ML estimates for real and hypothetical materials:

| crystal | theory | remark | n-type SBH [eV] |
|---|---|---|---|
| Al(110)/1L-SnS<sub>2</sub> junction | ML-r²SCAN+rVV10 with HSE06 band edges | this method failed a lab check | 0.89 |
| Ni(100)/1L-α-In<sub>2</sub>Se<sub>3</sub> (tetrahedral In down) junction | ML-r²SCAN+rVV10 with HSE06 band edges | this method failed a lab check | 0.23 |
| Sn(101)/1L-TiS<sub>3</sub> junction | ML-r²SCAN+rVV10 with HSE06 band edges | this method failed a lab check | 0.22 |
| Ru(10-10)/1L-GaS junction | ML-r²SCAN+rVV10 with HSE06 band edges | this method failed a lab check | 0.90 |
| Ni(100)/1L-MoS<sub>2</sub> junction | ML-r²SCAN+rVV10 with HSE06 band edges | this method failed a lab check | 0.82 |
| IrO<sub>2</sub>(110)/1L-GaTe junction | ML-r²SCAN+rVV10 with HSE06 band edges | this method failed a lab check | 1.35 |
| monolayer PdSe2 on In(101) | ML-r²SCAN+rVV10 with HSE06 band edges | this method failed a lab check | 0.61 |
| Y(0001)/1L-HfS<sub>2</sub> junction | ML-r²SCAN+rVV10 with HSE06 band edges | this method failed a lab check | 0.32 |